Approximate values from a learned model for known or invented materials (not calculations)

crystalline Ni3Ru/a-HfO2 gate stack; ML-r²SCAN (remark: a learned potential made the glass; this method failed a lab check); effective work function (EWF) 4.65 eV
crystalline Hf3ZrN4 on amorphous ZrO2 with 2 O/nm² between them; ML-r²SCAN (remark: a learned potential made the glass; this method failed a lab check); effective work function (EWF) 3.52 eV